Estimates, from a fitted model

# ML-estimated band gap [eV]; ML-estimated formation enthalpy [eV/at.]
Sr0.97Ba0.03Fe2P2 0.43 -0.84
BaNaSF 4.33 -2.69
Zn0.97Mg0.03Te 2.31 -0.61
BBrF6 4.09 -1.80
Ag3TaS4 2.61 -0.54
Cu2GeSe1.9S1.1 1.18 -0.32
P21/c NdHMoO5 3.54 -2.49
LaFe0.92Cr0.08O3 2.08 -2.87
As0.6P0.4 0.21 -0.02
Cu2SiTe3 0.89 -0.16
Al2F2O3Sn 4.27 -3.08
AlTe 2.08 -0.52
Mg2SiO3.32Se0.68 5.31 -2.89
NaNd0.9Dy0.1Te2 1.99 -1.49
Mn0.4Zn0.6GeN2 2.70 -0.39
LiSbS2O6 4.42 -1.55